# Neural-network predictions for materials that may not exist

YGa7AsPd4 (Cmmm) was studied in ML-r2SCAN, where its smallest principal value of unscreened ħω_p equals 3.28 eV.
La3In3TiS8 (P4mm) was studied in ML-r2SCAN+rVV10, where its zero-point energy correction equals 29.4 meV atom⁻¹.
Within ML-r2SCAN, AgCu<sub>6</sub>Rh<sub>2</sub> (P-1) is found to have an energy of cohesion of 4.09 eV per atom.
Within ML-r2SCAN with HSE06 band edges, Va<sub>As</sub> in Ba<sub>3</sub>(AsO<sub>4</sub>)<sub>2</sub> (barium arsenate) (R-3m) (Δμ at the growth limit of lowest defect ΔH<sub>f</sub>) (remark: further charges may be stable) is found to have an energy of formation for net charge +1 with the electron chemical potential at the VBM of 1.46 eV.
Within ML-r2SCAN, Ca6Ti3NbAl2Se4S8 (C2/m) is found to have a universal anisotropy index A^U of 0.33.
BaYAg4 (Cmmm) was studied in ML-r2SCAN, where its elastic constant C<sub>66</sub> equals 20.2 GPa.
Within ML-r2SCAN + SOC, C<sub>10</sub>H<sub>14</sub>F<sub>3</sub>NO<sub>3</sub>S (Cm) is found to have a valence-band spin-splitting coefficient α of 0.0196 eV Å.
Within ML-r2SCAN with HSE06 band edges, Ge<sub>P</sub> in AsNiPSi (Cc) (Δμ at the growth limit of lowest defect ΔH<sub>f</sub>) (remark: further charges may be stable) is found to have an energy of formation for net charge -1 with the electron chemical potential at the VBM of 1.01 eV.